Surrogate-model predictions

## SrF₂ (110) on a B (112̄0) substrate
estimated r²SCAN+rVV10 results
ideal work of separation (W_sep): 1.2 J/m^2

## LaSb₅O₁₂ (101̄4) on a SrMoO₄ (101) substrate
estimated r²SCAN+rVV10 results
ideal work of separation (W_sep): 0.5 J/m^2

## R-3m Sb(0001) on Pnma ThS2(001)
estimated r²SCAN+rVV10 results
remark: this method failed a lab check: work of separation
ideal work of separation (W_sep): 0.6 J/m^2

## TaN-ended Ta₂N (1̄21̄1) (ε-Fe2N type) with a CuZn (110) overlayer
estimated r²SCAN+rVV10 results
remark: this method has passed no lab check, and failed one on pairs that react
separation work: 3.1 J/m^2